Estimates, from a fitted model

Each compound, then its ML-estimated band gap [eV]
KBeP (P63/mmc) | 2.08
ordered Mg$_{0.5}$Hg$_{0.5}$GeAs$_2$ | 0.78
Cs2AgBiBr2.9I3.1 | 2.05
MgC$_2$S$_{1.6}$Se$_{0.4}$O$_6$F$_6$ (R$\bar{3}$, #148) | 6.48
Fe2GdO4F | 2.16
Ge$_{0.8}$Sn$_{0.2}$Se | 1.01
Na$_2$La$_2$GeS$_6$ | 3.10
Ta0.94V0.06AgN2 | 1.79